Formula	Symmetry	Theory	ρλ along the most favorable axis [×10⁻¹⁶ Ω m²]
LaHf3BeV2Si6	P-6m2	ML-r2SCAN meta-GGA	29
Na5CeO4	Cmmm	ML-r²SCAN+rVV10	89
Pa3In7Cu6Sn2	P4mm	ML-r2SCAN meta-GGA	19
Ba2CaPt	I4/mmm	ML-r2SCAN meta-GGA	49
Ni4Ag3PdPt12Rh	Imm2	ML-r2SCAN meta-GGA	9
InNb2Te3	P-3m1	ML-r²SCAN+rVV10	24
Ba25Ca2Ir3F7	R-3	ML-r²SCAN+rVV10	63
Cu6SnF12	R-3	ML-r2SCAN meta-GGA	74